Predictions of a model fitted to DFT for materials that may not exist (not calculations).

With ML-r²SCAN, we obtain for the (105) surface of Bi4Ni in I4/mmm a work function of 4.03 eV. With ML-HSE, we obtain for Hg1 In3 S8 Se2 Y3 in I4mm an electronic permittivity of 6.14. With ML-r²SCAN, we obtain for Au2 In5 Sb1 in I4/mcm a plasma frequency of 5.23 eV. Calculations on the (0001) surface of NaLiTe6 in P3m1 with ML-r²SCAN+rVV10 yield a work function of 4.41 eV.